Task: estimate the ML-r2SCAN+rVV10 result for the (001) surface of Mn2Sc2S5 [P21] (from the bulk band edges).
Answer: ionization potential 5.9 eV

Q: What does ML-HSE give for the (110) surface of Zr2ON2 [I4/mmm] (from the bulk band edges)?
A: The ionization potential is 5.5 eV.

Task: estimate the ML-HSE result for the (301) surface of Lu2Cu4O5 [P21/m] (from the bulk band edges).
Answer: ionization potential 5.3 eV

Q: What does ML-HSE give for the (011) surface of Nd6Cr2O15 [Ccc2] (from the bulk band edges) (remark: 4f levels left out)?
A: The ionization potential is 6.7 eV.

Task: estimate the ML-r²SCAN result for the (131) surface of Sr3CeNp2N6 [C2/m] (from the bulk band edges).
Answer: ionization potential 2.2 eV

Task: estimate the ML-r²SCAN result for the (331) surface of SrF2 [Fm-3m] (from the bulk band edges).
Answer: ionization potential 7.8 eV

Task: estimate the ML-HSE result for the (31-3) surface of NiTcSb2O6 [C2/c] (from the bulk band edges).
Answer: ionization potential 5.9 eV

Q: What does ML-r2SCAN+U give for the (11-1) surface of Ni3MnO2(AlO3)2 [C2/m] (from the bulk band edges)?
A: The ionization potential is 5.7 eV.

Task: estimate the ML-HSE result for the (110) surface of Nd3Si2Se8Br [C2/c] (from the bulk band edges) (remark: 4f levels left out).
Answer: ionization potential 6.6 eV

Q: What does ML-HSE give for the (001) surface of LaP7 [P21/c] (from the bulk band edges)?
A: The ionization potential is 5.5 eV.

Task: estimate the ML-r2SCAN+rVV10 result for the (001) surface of GeO2 [P21/c] (from the bulk band edges).
Answer: ionization potential 8.7 eV

Q: What does ML-r²SCAN give for the (01-1) surface of CdAuF5 [P-1] (from the bulk band edges)?
A: The ionization potential is 8.8 eV.

Q: What does ML-HSE give for the (0001) surface of Ca3(AlO3)2 [R-3c] (from the bulk band edges)?
A: The ionization potential is 6.0 eV.

Task: estimate the ML-r²SCAN result for the (110) surface of AgHfO(AsO4) [C2/c] (from the bulk band edges).
Answer: ionization potential 6.8 eV

Q: What does ML-r2SCAN+rVV10 give for the (21-30) surface of magnesium sulfide [P63mc] (from the bulk band edges)?
A: The ionization potential is 6.8 eV.

Task: estimate the ML-HSE result for the (114) surface of Ca2GaPO6 [I-42m] (from the bulk band edges).
Answer: ionization potential 7.8 eV